Task: estimate the ML-r2SCAN+rVV10 with HSE06 band edges result for 1L-phosphorene supported on Cd(10-10) (remark: this method failed a lab check).
Answer: Schottky barrier height for electrons 0.32 eV

Q: What does ML-r2SCAN+rVV10 give for non-crystalline 68.4HfO2·25Al2O3·6.6La2O3 (remark: a learned potential made the glass)?
A: The density (d) is 7.16 g/cm3.

Q: What does ML-BEEF-vdW, on RPBE's structures give for W2Ti3B4C3(11-20) in P-6m2?
A: The BEEF-vdW hydrogen adsorption energy E_ads is -0.92 eV.

Q: What does ML-HSE06 give for F replacing O (FO) in niobium oxynitride in P21/c (remark: further charges may be stable)?
A: The (+/0) thermodynamic transition level above the valence band edge is 2.75 eV.